Machine-learning estimates, not calculations

monoclinic ZrO2, W at a Zr site paired with a Zn_Zr substitution / ML-estimated HSE06 / binding energy (positive if they attract) (Fermi level at the host's own trapped hole's level) -0.01 eV
θ-Al2O3, boron at an aluminum site next to a Si_Al substitution / surrogate HSE06 / energy gain upon B_Al(+1) + Si_Al(+1) → B_Al–Si_Al(+2) -0.41 eV
2H-AlN, C on N's site next to interstitial K / surrogate HSE06 / charge-conserving binding energy for C_N(-1) + K_i(+1) → C_N–K_i(0) 0.92 eV
bixbyite In2O3, La_In-Li_i complex / ML-predicted HSE06 / binding energy (positive if they attract) (between neutral defects) 0.07 eV
cubic Y2O3 (space group Ia-3), 1NN complex of a single Ga atom replacing Y with the C_O substitutional defect / ML-estimated HSE06 / stabilization energy of the pair in C_O(-1) + Ga_Y(0) → C_O–Ga_Y(-1) 1.34 eV
4H-SiC (space group P63mc), Cl on C's site next to N on Si's site / surrogate HSE06 / binding energy (positive if they attract) (Cl_C(0) + N_Si(-1) → Cl_C–N_Si(-1)) 3.07 eV
diamond, Mn interstitial as a nearest neighbour of N substituting for C / surrogate HSE06 (remark: shallow levels aren't counted) / transition level for +2/+1 relative to the VBM 1.04 eV
wurtzite ZnO, single Zn vacancy next to interstitial F / ML-predicted HSE06 (remark: shallow levels aren't counted) / thermodynamic charge transition level (+1/0) from the valence band 0.35 eV
polar orthorhombic HfO2 (space group Pca21), Ba_Hf-N_i pair / ML-predicted HSE06 / binding energy in the neutral charge state 2.88 eV
wurtzite GaN (space group P63mc), C occupying one Ga site and the Ga_i defect side by side / ML-predicted HSE06 / binding energy (positive if they attract) (C_Ga(+1) + Ga_i(+1) → C_Ga–Ga_i(+2)) 3.26 eV
zinc-blende GaAs (space group F-43m), extra, interstitial Cl atom beside Ga in place of one As atom / ML-predicted HSE06 / binding energy in the neutral charge state 1.56 eV
zinc-blende GaP (space group F-43m), Fe substituting for Ga paired with S in place of one P atom / estimated HSE06 (remark: shallow levels aren't counted) / ε(+1/0) − E_V 0.27 eV
sphalerite (ZnS), complex of Y replacing a Zn atom and a Ni atom at an interstitial site / ML-predicted HSE06 / binding energy (positive if they attract) (Y_Zn(+1) + Ni_i(0) → Y_Zn–Ni_i(+1)) 0.23 eV
zinc-blende InP, interstitial Cu in the first coordination shell of substitutional Ba on the In site / ML-predicted HSE06 / binding energy (positive if they attract) (Ba_In(0) + Cu_i(+1) → Ba_In–Cu_i(+1)) 0.32 eV
rutile germania (space group P42/mnm, no. 136), vanadium at an interstitial site adjacent to a Sb dopant on a Ge site / ML-HSE / binding energy (positive if they attract) (Sb_Ge(+1) + vanadium_i(+2) → Sb_Ge–vanadium_i(+3)) -0.72 eV
hafnon, HfSiO4, In at a site normally held by Si with an interstitial Fe atom as its nearest neighbour / ML-estimated HSE06 (remark: shallow levels aren't counted) / transition level below conduction band (+1/0) 4.07 eV
silicon, Zn on Si's site next to interstitial Cl / ML-HSE06 / reaction energy gain for Zn_Si(-1) + Cl_i(+1) → Zn_Si–Cl_i(0) 1.36 eV
molybdenite (MoS2) (space group P63/mmc), P occupying one S site and the In_Mo substitutional defect side by side / ML-estimated HSE06 / fixed-charge binding energy (q = -1) 0.15 eV
beta-Si3N4 (space group P63/m), nearest-neighbour configuration of substitutional Na on the Si site and C substituting for N / ML-estimated HSE06 / binding energy (positive if they attract) (C_N(0) + Na_Si(-2) → C_N–Na_Si(-2)) 1.45 eV
fluorite CaF2, 1NN complex of the Ge_Ca substitutional defect with Mg on the Ca sublattice / ML-estimated HSE06 / binding energy (positive if they attract) (Ge_Ca(+2) + Mg_Ca(0) → Ge_Ca–Mg_Ca(+2)) 0.37 eV
SiO2 (space group P3221), vanadium migration by the interstitial mechanism, α-quartz, charge 0 / estimated HSE06 / migration barrier 0.67 eV
hexagonal La2O3, Ta on La's site next to interstitial Cr / ML-HSE06 / reaction energy gain for Ta_La(0) + Cr_i(0) → Ta_La–Cr_i(0) 1.18 eV
Hf0.5Zr0.5O2 in hafnia's polar orthorhombic form, with Hf and Zr in alternate (001) planes, Be on Zr's site next to La on Zr's site / surrogate HSE06 (remark: shallow levels aren't counted) / transition level below conduction band (+1/0) 4.81 eV
β-Ga2O3, Lu in place of one Ga atom beside B substituting for Ga / estimated HSE06 / stabilization energy of the pair in B_Ga(0) + Lu_Ga(0) → B_Ga–Lu_Ga(0) 0.29 eV
InGaZnO4 (space group P2/m), titanium substituting for indium beside strontium substituting for zinc, an ordered alloy / ML-predicted HSE06 / binding energy (positive if they attract) (Fermi level at the valence band's top) -0.03 eV
h-BN (space group P63/mmc), nearest-neighbour pair of C substituting for B and Mo at a site normally held by B / ML-HSE06 (remark: shallow levels aren't counted) / transition level below conduction band (+2/+1) 3.45 eV
fluorite-type CoSi2, vacancy-assisted Br on Co sites (with V_Co) / surrogate r2SCAN / kinetic barrier to long-range diffusion 2.82 eV
rock-salt MgO, Nb_Mg-Y_Mg pair / ML-estimated HSE06 (remark: shallow levels aren't counted) / transition level below conduction band (+3/+2) 3.34 eV
TiO2 (space group I41/amd), F migration by the interstitial mechanism, anatase, charge +1 / ML-estimated HSE06 / energy barrier for diffusion (excluding formation) 2.04 eV
bixbyite Sc2O3, complex of substitutional As on the Sc sublattice and Zr on the Sc site / ML-estimated HSE06 (remark: shallow levels aren't counted) / transition level above valence band (+3/+1) 2.66 eV
ZnTe, interstitially diffusing B with charge +3, zinc-blende / ML-predicted HSE06 / activation energy for migration 1.02 eV
tetragonal SrTiO3 (space group I4/mcm), Mg substituting for Sr beside Ca on the Ti site / surrogate HSE06 / pair binding energy (Ca_Ti(0) + Mg_Sr(0) → Ca_Ti–Mg_Sr(0)) 0.49 eV